Predictions of a model fitted to DFT for known or invented materials (not simulated directly)

Q: What does ML-r²SCAN+rVV10 give for La2Y2CBi2 [#139]?
A: The incompressibility is 65 GPa.

Task: estimate the ML-r²SCAN+U+rVV10 result for C2H9I2NNiO4 [#4].
Answer: formation enthalpy -0.67 eV/atom

Task: estimate the ML-r²SCAN+rVV10 with HSE06 band edges result for La(111) on TiO2(001) (brookite structure).
Answer: Schottky barrier Φ_n 0.25 eV

Q: What does ML-HSE06+SOC give for Cd0.75Zn0.25Se/Ga0.3125In0.6875P, strained to InAs0.25P0.75 (001) (remark: this method failed a lab check)?
A: The electron barrier from Zn0.25Cd0.75Se into In0.6875Ga0.3125P is 0.23 eV.